Compound  Space group  System  Method  Remark  Result
CdZn4Se4S  Imm2  Bi on Se's site  an ML model of the study of a defect (r2SCAN, against HSE06's band edges)  further charges may be stable  defect's formation energy in mid-gap, under the growth that favours it 1.75 eV
hafnium silicon lanthanum oxide glass (Hf$_{0.45}$Si$_{0.31}$La$_{0.24}$O$_{1.88}$)  -  -  ML-r2SCAN with HSE06's shift  a learned potential made the glass; this method failed a lab check  predicted Tauc gap 5.88 eV
ZnF2  P42/mnm  O on F's site  ML-HSE  further charges may be stable  transition level above valence band (+1/0) 0.26 eV
Ni$_{2}$HfO$_{4}$  No. 55  V$_{\mathrm{O}}$ center  ML-r2SCAN with HSE06 band edges  further charges may be stable  transition level above valence band (+1/0) 2.28 eV
C$_{4}$H$_{10}$O$_{3}$S  No. 12  -  ML-r2SCAN+rVV10  -  predicted band gap 5.38 eV
C$_{15}$H$_{18}$N$_{4}$O$_{3}$  No. 4  -  ML-r²SCAN  -  mean linear thermal expansion at 300 K 22.9 ppm/K
Li$_{2}$AgBi$_{3}$O$_{6}$  No. 42  -  ML-HSE  -  electronic permittivity 5.56
Bi$_{4}$Ge$_{3}$Se$_{6}$S$_{6}$  No. 161  H$_{\mathrm{i}}$ center  an ML model of the study of a defect (r2SCAN+rVV10, against HSE06's band edges)  further charges may be stable  defect's formation energy in mid-gap, under the growth that favours it 0.82 eV